Machine-learning estimates for possibly hypothetical materials (not simulated directly).

Calculations on TiMoMn2 [Fm-3m] with ML-r²SCAN yield a resistivity at 300 K of 12.7 μΩ cm.

With ML-r²SCAN, we obtain for Hf2Ni2Pt [P4/mbm] a resistivity at 300 K of 27.7 μΩ cm.

Calculations on B27-TiB with ML-r²SCAN yield a resistivity at 300 K of 15.6 μΩ cm.

Calculations on CaMnSi [P4/nmm] with ML-r²SCAN yield a resistivity at 300 K of 95 μΩ cm.